Estimated by a model fitted to DFT

{"formula": "low quartz (SiO2)", "case": "Si-site Nb complexed with H in an interstitial position (Nb_Si–H_i)", "xc": "surrogate hybrid DFT (HSE06)", "binding energy (positive if they attract) (Nb_Si(0) + H_i(-1) → Nb_Si–H_i(-1)) [eV]": 1.2}